Output of a DFT surrogate:

Calculations on the (102) surface of LiFeP2O7 [P21] (from the bulk band edges) with ML-r2SCAN+U yield an ionization potential of 8.45 eV. Calculations on the (10-12) Li4GdSbO6 surface [P-3] (from the bulk band edges) with ML-HSE yield an ionization potential of 6.72 eV. With ML-HSE, we obtain for the (1-10) CaBaF4 surface [P-1] (from the bulk band edges) an ionization potential of 8.68 eV. Calculations on the (001) Ra2Cu(PO4)2 surface [P2_12_12] (from the bulk band edges) with ML-HSE yield an ionization potential of 6.45 eV. Calculations on the (11-20) Ca4Hf3Ta2Be3N12 surface [P3m1] (from the bulk band edges) with ML-r²SCAN yield an ionization potential of 3.64 eV. With ML-r2SCAN+rVV10, we obtain for the (001) C6H6N10O10 surface [P2_1/c] (from the bulk band edges) an ionization potential of 7.35 eV. Calculations on the (21-31) Ba7I2F12 surface [P-6] (from the bulk band edges) with ML-HSE yield an ionization potential of 6.21 eV. Calculations on the (001) LaNb3O9 surface [P2_1/m] (from the bulk band edges) with ML-r²SCAN yield an ionization potential of 6.70 eV.